Surrogate-model predictions

ML-predicted r²SCAN+rVV10 run on Fm-3m KCl(110) on P-3m1 HfS2(0001) finished: work of separation = 0.21 J/m²